Estimated by a model fitted to DFT

[ML-estimated r2SCAN+rVV10] Ti(0001)/Cs2TeBr6(111) stack (remark: this method failed a lab check: work of separation): work per unit area to separate the interface into two free surfaces = 1.77 J/m²
[ML-estimated r2SCAN+rVV10] Cs2TeCl6(100)/SrMoO4(001) stack: work per unit area to separate the interface into two free surfaces = 0.23 J/m²
[ML-estimated r2SCAN+rVV10] Fm-3m TbAs(100) on F-43m InAs(100) (remark: this method failed a lab check: work of separation): work per unit area to separate the interface into two free surfaces = 1.08 J/m²
[ML-estimated r2SCAN+rVV10] BaMoO3(111)/LiGa(111) stack: work per unit area to separate the interface into two free surfaces = 1.81 J/m²
[ML-estimated r2SCAN+rVV10] Ru(10-10)/AlP(100) stack (remark: this method failed a lab check: work of separation): work per unit area to separate the interface into two free surfaces = 3.37 J/m²
[ML-estimated r2SCAN+rVV10] Ga2AsP(100) [zincblende (110)]/ScAuSn(110) stack: work per unit area to separate the interface into two free surfaces = 1.5 J/m²
[ML-estimated r2SCAN+rVV10] Pd(111)/GeO2(101) (rutile type) interface (remark: this method failed a lab check: a work of adhesion's change between two substrates): reversible work per unit area to separate the interface into two free surfaces = 1.29 J/m²
[ML-estimated r2SCAN+rVV10] hexagonal MoS2(0001)/monoclinic Ga2O3(100) stack: work per unit area to separate the interface into two free surfaces = 0.36 J/m²
[ML-estimated r2SCAN+rVV10] Nb5Te4(100)/cubic CdSe(110) stack (remark: this method failed a lab check: work of separation): work per unit area to separate the interface into two free surfaces = 0.23 J/m²
[ML-estimated r2SCAN+rVV10] R-3m Ba2NF(10-14) on Fm-3m LiBr(100): work per unit area to separate the interface into two free surfaces = 0.44 J/m²
[ML-estimated r2SCAN+rVV10] Ca4Bi2O(001)/Tl2PtCl6(100) stack: work per unit area to separate the interface into two free surfaces = 0.54 J/m²
[ML-estimated r2SCAN+rVV10] MoB(001)/MgI2(01-11) stack (remark: this method failed a lab check: work of separation): work per unit area to separate the interface into two free surfaces = 0.52 J/m²
[ML-estimated r2SCAN+rVV10] P63/mmc NbSe2(0001) on P4/mbm Hf3Si2(110): work per unit area to separate the interface into two free surfaces = 2.71 J/m²
[ML-estimated r2SCAN+rVV10] Pt3Sn(111)/Si-terminated FeSi-structured CoSi(111) interface (remark: this method has passed no lab check, and failed one on pairs that react): reversible work per unit area to separate the interface into two free surfaces = 3.26 J/m²
[ML-estimated r2SCAN+rVV10] Pm-3m TiRu(100) on Cmcm V2B3(010): work per unit area to separate the interface into two free surfaces = 7.09 J/m²
[ML-estimated r2SCAN+rVV10] Cd(0001)/ZnGeP2(110) stack (remark: this method failed a lab check: work of separation): work per unit area to separate the interface into two free surfaces = 0.9 J/m²
[ML-estimated r2SCAN+rVV10] TaN(10-11) (P-6m2)/ScPt(110) stack: work per unit area to separate the interface into two free surfaces = 3.34 J/m²
[ML-estimated r2SCAN+rVV10] V3Sn(100)/CaAg(010) stack: work per unit area to separate the interface into two free surfaces = 1.94 J/m²
[ML-estimated r2SCAN+rVV10] Cu3TaSe4(110)/Rb2PbCl6(110) stack: work per unit area to separate the interface into two free surfaces = 0.3 J/m²
[ML-estimated r2SCAN+rVV10] Cu(111) on Pt-ended PtCoO2(0001) (delafossite structure) (remark: this method has passed no lab check, and failed one on pairs that react): reversible work per unit area to separate the interface into two free surfaces = 4.86 J/m²
[ML-estimated r2SCAN+rVV10] NbSe2(0001)/WSi2(110) stack: work per unit area to separate the interface into two free surfaces = 1.35 J/m²
[ML-estimated r2SCAN+rVV10] TiSe2(0001)/Ti2N(110) stack: work per unit area to separate the interface into two free surfaces = 2.84 J/m²
[ML-estimated r2SCAN+rVV10] P4mm BaTiO3(110) on I-42d CdSiAs2(110): work per unit area to separate the interface into two free surfaces = 1.31 J/m²
[ML-estimated r2SCAN+rVV10] Sc3InN(110)/GeF2(011) stack (remark: this method failed a lab check: work of separation): work per unit area to separate the interface into two free surfaces = 2.67 J/m²